# Estimates from a network trained on simulations for materials that may not exist (not simulated directly)

ML-r2SCAN+rVV10 gives Si–Te–S glass (8 at.% Si, 37 at.% Te and 55 at.% S) (remark: a learned potential made the glass) an elastic modulus of 15.3 GPa. ML-DFT-HSE06 gives Cs₃Ag₃As₂ (cesium silver arsenide) (R3̄m, rhombohedral) a predicted VBM–CBM gap of 1.93 eV.